Estimates for ideal, clean interfaces

formula  method  remark  work of separation [J m-2]
LiPb(101̄1)/ScRh₃(100) interface  ML-predicted r2SCAN+rVV10  -  2.73
iron(110) deposited on ε-TaN-structured tantalum nitride (112̄0)  ML-predicted r2SCAN+rVV10  this method has passed no lab check, and failed one on pairs that react  3.18
Fm-3m Ag(111) on I41/amd CaCrO4(110)  ML-predicted r2SCAN+rVV10  this method failed a lab check: work of separation  0.6
lithium(110)/BaMoO₃(100) interface  ML-predicted r2SCAN+rVV10  -  1.9
C2/m AlNbO4(001) on Pnnm Bi2O2S(110)  ML-predicted r2SCAN+rVV10  -  0.94
zirconium diboride (112̄0)/bismuth selenide (0001) interface  ML-predicted r2SCAN+rVV10  this method failed a lab check: work of separation  1.51
beryllium(0001) deposited on lanthanum oxyorthosilicate (100)  ML-predicted r2SCAN+rVV10  this method failed a lab check: a work of adhesion's change between two substrates  1.11
sodium bromide (100)/lanthanum fluoride selenide (101̄0) interface  ML-predicted r2SCAN+rVV10  -  0.53
hafnium germanate (001)/tetragonal hafnium oxide (001) interface  ML-predicted r2SCAN+rVV10  -  3.71
dimolybdenum boride (001)/Y₂BiO₂(001) interface  ML-predicted r2SCAN+rVV10  -  3.3
I4/mmm NbPd3(112) on Pm-3m ThTe(111)  ML-predicted r2SCAN+rVV10  -  2.95
ditantalum nitride (101̄0)/calcium telluride (100) interface  ML-predicted r2SCAN+rVV10  this method failed a lab check: work of separation  1.29
iridium oxide (100)/CdZnTe₂(112) [zincblende (110)] interface  ML-predicted r2SCAN+rVV10  this method failed a lab check: work of separation  1.3
nickel monoboride (111)/barium hydride (100) interface  ML-predicted r2SCAN+rVV10  this method failed a lab check: work of separation  1.71
P-3m1 Ta2C(01-11) on P63/mmc Co(10-10)  ML-predicted r2SCAN+rVV10  -  3.95
ScPt₃(100)/tetraindium triselenide (010) interface  ML-predicted r2SCAN+rVV10  this method failed a lab check: work of separation  1.39
yttrium(0001) deposited on Sr-terminated strontium zirconate (010)  ML-predicted r2SCAN+rVV10  this method failed a lab check: a work of adhesion's change between two substrates  1.48
iron platinum (001)/lanthanum tristannide (100) interface  ML-predicted r2SCAN+rVV10  -  3.02
hafnium(101̄1)/cadmium germanium arsenide (100) interface  ML-predicted r2SCAN+rVV10  this method failed a lab check: work of separation  3.02
copper dialuminide (211)/gallium antimonide (110) interface  ML-predicted r2SCAN+rVV10  this method failed a lab check: work of separation  1.15
AlInAs₂(001) [zincblende (100)]/zinc telluride (100) interface  ML-predicted r2SCAN+rVV10  -  1.01
tellurium trioxide (011̄2)/yttrium chromite (100) interface  ML-predicted r2SCAN+rVV10  -  2.66
P63/mmc Re(0001) on Pm-3m SrTl(111)  ML-predicted r2SCAN+rVV10  -  2.29
magnesium iodide (011̄1)/PdP₂O₆(210) interface  ML-predicted r2SCAN+rVV10  -  1.39